Predictions of a model fitted to DFT for materials that may not exist (not first-principles results):

Task: estimate the ML-DFT (r2SCAN) result for Bi₄Lu₄Ba₆S₁₁O₁₁ in #166.
Answer: hole mass 1.70 m_e

Q: What does ML-DFT (r2SCAN) give for a-Y₂₅.₈La₁₀.₉Si₃.₆O₅₄.₃N₅.₄ (remark: a learned potential made the glass)?
A: The static dielectric constant is 20.4.

Q: What does ML-DFT (r2SCAN) give for GdLiGeO₄ in #62 (T = 300 K)?
A: The isotopically pure lattice thermal conductivity is 2.44 W/(m K).

Task: estimate the ML-r2SCAN+rVV10 result for Ce₃LaNa₂K₂Te₈ in #5.
Answer: mean electron effective mass 18.8 m_e

Q: What does ML-DFT (r2SCAN) give for a V_Pd⁰ center in PdSc₃ in #223 (under palladium-rich conditions)?
A: The formation energy is 3.35 eV.

Task: estimate the ML-DFT (r2SCAN) result for the (001) surface of YNi2SnSbC in I-4m2.
Answer: surface energy 0.88 J/m2

Q: What does ML-DFT (r2SCAN) give for a V_O⁰ center in NaYScO₃ in #63 (under oxygen-rich conditions)?
A: The formation energy is 6.65 eV.

Q: What does ML-r2SCAN+rVV10 give for the (010) surface of Bi2ZnTiMoO9 in Cm?
A: The ionization energy is 6.96 eV.

Q: What does ML-DFT (r2SCAN) give for V₂Lu₃CsO₁₀ in #180?
A: The static dielectric constant is 11.3.

Q: What does ML-r2SCAN+rVV10 give for the rhombohedral CdCl₂(0001)/cubic Mg₂Si(111) interface (remark: this method failed a lab check)?
A: The work of separation is 0.30 J/m².

Q: What does ML-r2SCAN+rVV10 with HSE06 band edges give for a Dy_Sr center in Bi₂Mg₂Sr in #164 (remark: further charges may be stable; 4f levels left out)?
A: The transition level above valence band (+1/0) is 1.12 eV.

Q: What does ML-DFT (r2SCAN) give for Sn and W on each other's sites in Sn2WO4 in Pbcn (charge: 0)?
A: The energy to exchange two nearby atoms is 3.06 eV.

Task: estimate the ML-r2SCAN with HSE06 band edges result for a Sc_Al center in Al₄CdAs₄Se in #160 (remark: further charges may be stable).
Answer: transition level above valence band (+1/0) 0.01 eV

Task: estimate the ML-r2SCAN+rVV10 result for the cubic NdMg₂(100)/orthorhombic TaB(010) interface (remark: this method failed a lab check).
Answer: work of separation 3.25 J/m²

Q: What does ML-DFT (r2SCAN) give for Ni₆Sc₄SbP in #166?
A: The phonon-limited resistivity at 300 K is 53 μΩ cm.

Q: What does ML-hybrid DFT (HSE06) give for ordered Ca₃Sb₁.₅P₀.₅ in #4?
A: The estimated band gap is 1.61 eV.